Estimated by a model fitted to DFT

Compound, Case, Theory, Remark, 0/-1 charge-state transition energy above the VBM [eV]
monoclinic HfO2, one Sr atom in place of a host Hf atom and the Al-on-Hf substitution side by side, ML-estimated HSE06, shallow levels aren't counted, 0.8